Surrogate-model predictions

monoclinic HfO2 (P21/c), Mo on Hf's site next to Sc on Hf's site
functional: surrogate HSE
binding energy (positive if they attract) (between neutral defects): 2.97 eV

SiC (F-43m), As migration by the interstitial mechanism, 3C, charge +3
functional: ML-predicted r²SCAN
migration barrier: 3.45 eV

m-ZrO<sub>2</sub>, Te–Te complex (Te<sub>O</sub>–Te<sub>O</sub>)
functional: estimated HSE
binding energy (positive if they attract) (Fermi level at the conduction band's bottom): 1.01 eV